Fe13O15 (iron oxide) (space group P-1, no. 2)
functional: ML-r²SCAN+U and PBEsol+U
εs: 20.7

Bi2Te2O (space group Pbca, no. 61)
functional: ML-DFT-r2SCAN
εs: 72

Sr2CoReO6 (strontium cobalt rhenium oxide) (space group P21/c, no. 14)
functional: ML-r²SCAN+U, with HSE06's ε∞
εs: 20.4

BaAl2Se4 (barium aluminum selenide) (space group I-4, no. 82)
functional: ML-HSEsol
εs: 9.5

Cs3MgI5 (space group Amm2)
functional: ML-DFT-r2SCAN
εs: 6.6

Cr4RuO7 (chromium ruthenium oxide) (space group Cmcm, no. 63)
functional: ML-r²SCAN+U and HSE06
εs: 12.4

Sr3Fe4Si2BiSbO17 (space group P-1, no. 2)
functional: ML-r²SCAN+U, with HSE06's ε∞
εs: 14.5

Sr2ZrSnSi2Se10 (space group P21/c, no. 14)
functional: ML-DFT-HSE06
εs: 15.7